ordered Si1.5Ge0.5TeO3 (Cc) was studied in ML-r2SCAN and r2SCAN+rVV10, where its high-frequency dielectric constant ε_∞ equals 3.72.
Li3InAg2 (Cc) was studied in ML-DFT-HSE06, where its estimated VBM–CBM gap equals 0.00 eV.
Within ML-DFT-r2SCAN, the (110) surface of Ba (Fm-3m) is found to have a work function of 2.32 eV.
Within ML-r2SCAN with HSE06 band edges, S on Ca's site in Mg3CaS4 (Pmn21) (remark: further charges may be stable) is found to have a (0/-1) CTL above the VBM of 2.32 eV.
an amorphous SiO2/HfO2 gate stack with 50% Li–50% Ca oxide dipole layer was studied in ML-DFT-r2SCAN (remark: a learned potential made the glass; this method failed a lab check; the HfO2 is largely crystalline), where its shift in threshold voltage equals -0.866 V.
Within ML-DFT-r2SCAN, SnAgHo (P6_3mc) is found to have a rigidity modulus of 47.1 GPa.
Be3Sc6Mg4BaAs2O20 (Pnma) was studied in ML-DFT-r2SCAN, where its bulk modulus K equals 147 GPa.
KBr(110) covered by Ga(010) was studied in ML-r2SCAN+rVV10 with HSE06 band edges, where its electron barrier height equals 2.41 eV.
amorphous tantalum aluminum zirconium oxynitride (Al/(Ta+Al+Zr) = 0.13, Zr/(Ta+Al+Zr) = 0.05, N/(N+O) = 0.26) was studied in ML-r2SCAN+rVV10 (remark: a learned potential made the glass), where its Young's modulus equals 125 GPa.
YMnInO5 (P1) (at 300 K) was studied in ML-r2SCAN+U, where its isotopically pure lattice thermal conductivity equals 5.2 W m⁻¹ K⁻¹.
Within ML-DFT-PBEsol, a neutral N vacancy in LaN (Fm-3m) (N-rich) is found to have an energy of formation of 1.95 eV.
As and Si on each other's sites in GaSiAs (P2221) (charge: 0) was studied in ML-DFT-r2SCAN, where its swap energy ΔE_swap for two nearby atoms equals 0.60 eV.
Within ML-HSE06 + spin-orbit coupling, the In0.6875Al0.3125As0.5P0.5/InP heterojunction on Si(001) (remark: this method failed a lab check) is found to have a ΔE_c (InP relative to In0.6875Al0.3125As0.5P0.5) of -0.16 eV.
MnSrF6 (P-1) was studied in ML-r2SCAN+U, where its rigidity modulus equals 25.3 GPa.
Within ML-DFT-r2SCAN, RuCr4W (F-43m) is found to have an ω_p of 3.89 eV.
Np(PO4)Cl (P21) was studied in ML-HSE06, on the structure from r2SCAN+U, where its high-frequency dielectric constant ε_∞ equals 3.38.
Within ML-r2SCAN with HSE06 band edges, Pd3Sn on top of 6H-SiC(000-1) (remark: this method failed a lab check) is found to have an electron barrier height of 0.87 eV.
Within ML-DFT-HSE06, the C4H3CuI2N2 (0 1 0) surface (P2_12_12_1) (from the bulk band edges) is found to have an ionization energy of 5.43 eV.
Pd13Te3(100) (Fd-3m) on top of CaMoO4(001) (I4_1/a) was studied in ML-r2SCAN+rVV10 with HSE06 band edges (remark: this method failed a lab check), where its electron barrier height equals 0.80 eV.
the SbCr2Te4 (2 1 1) surface (Fd-3m) was studied in ML-DFT-r2SCAN, where its surface energy γ equals 0.43 J/m^2.
YLuO3/SrZrO3 on KTaO3(001) was studied in an ML model of a dielectric-dependent hybrid + spin-orbit coupling (remark: this method failed a lab check), where its ΔE_c (SrZrO3 relative to YLuO3) equals -1.37 eV.
Within ML-DFT-r2SCAN, a neutral germanium-site vacancy in CdCu2GeS4 (Pmn2_1) (Ge-rich limit) is found to have an energy of formation of 3.54 eV.
Within ML-DFT-r2SCAN, RbSi7C8O31 (I-4) is found to have a ΔH_f of -2.05 eV per atom.
Within ML-r2SCAN+rVV10, monolayer GaS on Fe(110) is found to have an unrelaxed separation energy per unit area of 1.14 J/m^2.